These calculated values have been blurred a little, so none is exact

cubic CdTe, Cd vacancy paired with a single Te vacancy at nearest-neighbour distance by approximate HSE06 → binding energy (positive if they attract) (between neutral defects) 2.85 eV
quartz (SiO2) [P3221], nearest-neighbor pair of P replacing a Si atom and Ga in place of one Si atom by approximate HSE06 → binding energy (attraction positive) for Ga_Si(0) + P_Si(+1) → Ga_Si–P_Si(+1) 0.52 eV